Every entry in this file is a machine-learned estimate of what the listed functional would return, not a calculated or measured result. Some random noise has been added.

This section concerns palladium(111) bonded to rhombohedral MoB2-structured molybdenum diboride (10-14) with O at an areal density of 8.6 nm^-2 in between (remark: this method has passed no lab check, and failed one on pairs that react), whose relaxed separation work in ML-estimated r2SCAN+rVV10 is 1.13 J/m².
ML-estimated HSE06 | Li on Ti's site next to Ni on Sr's site in tetragonal SrTiO3 (I4/mcm) | binding energy of the complex for neutral pair from neutral constituents (energy cost of separating the pair) | 2.4 eV
What does ML-estimated r2SCAN give for the interfacial segregation energy of substitutional Mg on the Si site placed at the HfSn-on-SiGe(110) interface (remark: an idealized interface)? -2.27 eV.
Estimated bulk-to-interface segregation energy for C at an interstitial site sitting between the amorphous Lu₀.₈Ti₀.₂O₁.₆ film and the silicon(100) surface (remark: an idealized interface; a learned potential made the glass) (ML-estimated r2SCAN): -0.6 eV.
Entry for the Ag_Si-Nbᵢ complex in zinc-blende SiGe (an ordered alloy): ML-estimated HSE06 binding energy (positive if they attract) (between neutral defects) = 2.45 eV.
The ML-estimated r2SCAN functional places the interfacial segregation energy (energy at the preferred interface site, taking the semiconductor interior as zero) for a substitutional P atom at the interface that silicon(100) forms with sodium (remark: an idealized interface) at -1.6 eV.
For the minimum segregation energy (interface minus semiconductor interior, at the most favourable site) of the Li interstitial at the boundary between silicon(100) and a film of gold (remark: an idealized interface), ML-estimated r2SCAN yields about -1.1 eV.
ML-estimated HSE06 sequential binding energy (energy with which the preformed neutral cluster holds one further neutral interstitial) for diamond-cubic germanium containing interstitial Au attached to a vacancy with two Be on neighbouring lattice sites: 4.7 eV.
According to ML-estimated HSE06, the pairing energy (energy released on pairing) for neutral pair from neutral constituents for the La–H complex (La_Ge–H_i) in zinc blende Si0.5Ge0.5 (F-43m, an ordered alloy) equals 2.5 eV.
